Machine-learning estimates, not calculations

We ran ML-predicted r²SCAN+rVV10 on tetragonal Cr₅B₃(001) with a cubic HoTl(110) overlayer and found that its ideal work of separation is 3.59 J m-2. When Fd-3m LiGa(100) on R-3m Bi3Se4(0001) is calculated with ML-predicted r²SCAN+rVV10, the ideal work of separation is 1.21 J m-2. We ran ML-predicted r²SCAN+rVV10 on hexagonal Ti₂AlC(0001) with a tetragonal MnIr(101) overlayer and found that its ideal work of separation is 4.87 J m-2. We ran ML-predicted r²SCAN+rVV10 on tetragonal calcium chromate (110) with a tetragonal molybdenum dioxide (100) overlayer (remark: this method failed a lab check: work of separation) and found that its ideal work of separation is 0.44 J m-2.